Properties predicted by machine learning (not calculations):

## Ca2Ta2O7(100)/Cs2ZrCl6(100), coincidence cell 2
ML-r2SCAN+rVV10 results
shortest film–substrate distance: 2.53 angstrom

## CaAg(001)/TaRuSb(110)
ML-r2SCAN+rVV10 results
shortest film–substrate distance: 2.72 angstrom

## Ti2Se(110)/CuAlS2(101)
ML-r2SCAN+rVV10 results
shortest film–substrate distance: 2.35 angstrom

## Bi2TeO6(110)/HfB2(0001)
ML-r2SCAN+rVV10 results
shortest film–substrate distance: 1.99 angstrom

## P-6m2 WN(0001) on P42/mnm MgF2(110)
ML-r2SCAN+rVV10 results
shortest film–substrate distance: 2.11 angstrom

## DyNiSb(110)/TiO(20-1)
ML-r2SCAN+rVV10 results
shortest film–substrate distance: 2.15 angstrom

## Mg(0001)/ZnSiN2(100)
ML-r2SCAN+rVV10 results
shortest film–substrate distance: 2.03 angstrom

## Pr2O2Se(0001)/WSe2(0001)
ML-r2SCAN+rVV10 results
shortest film–substrate distance: 3.13 angstrom